Surrogate-model predictions

Task: estimate the surrogate r2SCAN result for Co migration by the interstitial mechanism in Cu2O (Pn-3m) (cuprite, charge 0).
Answer: migration barrier 0.49 eV

Q: What does surrogate r2SCAN give for diffusion of interstitial arsenic in anatase titanium dioxide (I4₁/amd) (1+ charge state)?
A: The migration barrier is 1.21 eV.

Task: estimate the ML-predicted HSE06 result for diffusion of interstitial antimony in diamond-cubic silicon (Fd-3m) (neutral charge state).
Answer: migration barrier 0.8 eV

Q: What does surrogate r2SCAN give for diffusion of the Lu_W-V_W complex in bcc tungsten (Im-3m)?
A: The migration barrier is 2.08 eV.

Task: estimate the surrogate r2SCAN result for diffusion of interstitial palladium in β-gallium oxide (C2/m) (neutral charge state).
Answer: migration barrier 0.34 eV

Q: What does ML-predicted HSE06 give for diffusion of the Nb_Si-V_Si complex in 4H-silicon carbide (P6₃mc) (3+ charge state)?
A: The migration barrier is 5.47 eV.

Task: estimate the estimated r2SCAN result for vanadium migration by the interstitial mechanism in CaF2 (Fm-3m) (fluorite-type, charge +1).
Answer: migration barrier 1.62 eV

Q: What does ML-r2SCAN give for diffusion of interstitial bromine in wurtzite beryllium oxide (P6₃mc) (1- charge state)?
A: The migration barrier is 1.81 eV.

Task: estimate the ML-r2SCAN result for C migration by the interstitial mechanism in HfO2 (P21/c) (monoclinic, charge 0).
Answer: migration barrier 2.23 eV

Task: estimate the estimated r2SCAN result for diffusion of the Y_Zn-V_Zn complex in zinc-blende ZnS (F-43m) (1- charge state).
Answer: migration barrier 1.71 eV

Q: What does ML-estimated r2SCAN give for diffusion of the Zn_C-V_C complex in rock-salt titanium carbide (Fm-3m)?
A: The migration barrier is 4.53 eV.

Q: What does ML-predicted HSE06 give for diffusion of interstitial niobium in θ-alumina (C2/m) (5+ charge state)?
A: The migration barrier is 2.19 eV.

Q: What does ML-predicted HSE06 give for diffusion of interstitial silicon in zinc-blende gallium phosphide (F-43m) (2+ charge state)?
A: The migration barrier is 1.41 eV.

Q: What does surrogate r2SCAN give for As migration by the interstitial mechanism in YF3 (Pnma) (orthorhombic, charge +1)?
A: The migration barrier is 1 eV.

Task: estimate the ML-estimated HSE06 result for Cr migration by the interstitial mechanism in GeO2 (P42/mnm) (rutile, charge +1).
Answer: migration barrier 0.54 eV

Task: estimate the ML-predicted HSE06 result for diffusion of interstitial silicon in zinc-blende gallium arsenide (F-43m) (2- charge state).
Answer: migration barrier 0.97 eV

Task: estimate the ML-estimated r2SCAN result for Ga migration by the interstitial mechanism in HfSiO4 (I41/amd) (zircon-type, charge -1).
Answer: migration barrier 0.44 eV

Task: estimate the surrogate r2SCAN result for diffusion of interstitial vanadium in zircon-type ZrSiO₄ (I4₁/amd) (2+ charge state).
Answer: migration barrier 0.94 eV

Q: What does ML-estimated r2SCAN give for diffusion of the N_Rh-V_Rh complex in fcc rhodium (Fm-3m)?
A: The migration barrier is 1.28 eV.

Q: What does ML-r2SCAN give for Ca migration by the interstitial mechanism in BN (F-43m) (zinc-blende, charge +2)?
A: The migration barrier is 2.07 eV.

Task: estimate the ML-estimated r2SCAN result for diffusion of interstitial hafnium in zinc-blende ZnTe (F-43m) (2+ charge state).
Answer: migration barrier 1.5 eV

Task: estimate the ML-estimated HSE06 result for diffusion of interstitial cobalt in bixbyite scandium oxide (Ia-3) (1+ charge state).
Answer: migration barrier 1.36 eV

Q: What does ML-estimated r2SCAN give for K migration by the vacancy mechanism in Ti (P63/mmc) (hcp, on Ti's site, paired with a vacancy of Ti)?
A: The migration barrier is 1.23 eV.

Task: estimate the ML-predicted r2SCAN result for diffusion of the Lu_Si-V_Si complex in C54 titanium disilicide (Fddd).
Answer: migration barrier 1.8 eV